ML-DFT-r2SCAN predicts that a (0001) slab of Zr₅ZnSb₃ (P6₃/mcm, no. 193) has an E_surf of 1.49 J/m².

ML-r2SCAN+rVV10 with HSE06 band edges predicts that the Cl_Se defect in WMoSe₄ (Cmm2, no. 35) (remark: further charges may be stable) has a (0/−) thermodynamic transition level above the valence band edge of 1.44 eV.

ML-r2SCAN+rVV10 with HSE06 band edges predicts that Al(111)/ZrO₂(110) (polar orthorhombic hafnia type) has a ΦBn of 1.32 eV.

ML-r2SCAN+rVV10 with HSE06 band edges predicts that Fd-3m LaRh2(111) on R-3m Sr3V2O8(0001) (remark: this method failed a lab check) has a ΦBn of 0.58 eV.